Values estimated by a neural network for known or invented materials (not simulated directly).

[ML-HSE06 + spin-orbit coupling] GaSb/Al0.3125In0.6875As heterojunction (substrate: In0.75Al0.25As(001)) (remark: this method failed a lab check): valence band lineup (GaSb measured from In0.6875Al0.3125As) = 0.88 eV
[ML-HSE06 + spin-orbit coupling] In0.75Al0.25As0.875Sb0.125/In0.5Al0.4375Ga0.0625As on AlSb(001) (remark: this method failed a lab check): valence band lineup (In0.75Al0.25As0.875Sb0.125 measured from In0.5Al0.4375Ga0.0625As) = 0.10 eV